According to ML-DFT-r2SCAN, Cl$_{18}$Cs$_2$K$_4$Rb$_3$Yb$_3$ (Cm) has an ε$_∞$ (r2SCAN) of 2.5.